Output of a DFT surrogate for materials that may not exist (not simulated directly)

With ML-DFT (r2SCAN), we obtain for BeP2O6 in C2/m a r2SCAN-calculated ε_inf of 2.43. Calculations on Lu3Hf2Sb4Pd6 in P-3m1 with ML-r2SCAN, from the Fermi surface yield an average unscreened plasma frequency of 2.59 eV.